Surrogate-model predictions

- film of trigonal SrGeTeO6 (0001) on rhombohedral B (10-11): ML-predicted r2SCAN+rVV10 work of separation W_sep 0.6 J/m2
- film of cubic Pd (111) on cubic CoSi (111): ML-predicted r2SCAN+rVV10 work of separation W_sep 4.02 J/m2
- film of orthorhombic Cu3Al (021) on cubic Fe3Al (100): ML-predicted r2SCAN+rVV10 work of separation W_sep 3.33 J/m2
- film of cubic RuAl (110) on tetragonal CsAuCl3 (112): ML-predicted r2SCAN+rVV10 (remark: this method failed a lab check: work of separation) work of separation W_sep 1.5 J/m2